# Learned estimates of DFT results (not first-principles results)

Crystal & Space group & Case & Method & Remark & Result \\
\hline
NaAs & #14 & Na-site vacancy, at the chemical potential limit most favorable to the defect & ML-r2SCAN+rVV10 with HSE06 band edges & further charges may be stable & formation energy with Fermi level in mid gap 0.5 eV \\
Ca$_7$CuZn$_8$O$_{16}$ & #4 & neutral O-site vacancy, O-rich regime & ML-DFT (r2SCAN) & - & defect formation energy 3.6 eV \\
BiPdS & P213 & (210) surface & ML-DFT (r2SCAN) & - & work function 4.7 eV \\
phosphorus (P) & #64 & isolated Ag solute atom & ML-r2SCAN+rVV10 & - & heat of solution from its element 1.3 eV \\
Mg$_2$Sc$_8$Al$_4$Pt$_6$PbO$_{33}$ & #2 & - & ML-r2SCANh & - & electronic permittivity 5.0 \\
Ag(K) alloy at 450 K & - & - & ML-DFT (r2SCAN) & - & free energy of segregation to grain boundaries -0.9 eV \\
NiAl (110)/Ta$_2$C (01−12) (anti-CdI2 type) & - & - & ML-r2SCAN+rVV10 & this method failed a lab check & work of separation 3.3 J/m² \\
monolayer ZrSe3 on Pd(110) & - & - & ML-r2SCAN+rVV10 with HSE06 band edges & this method failed a lab check & electron barrier 0.4 eV \\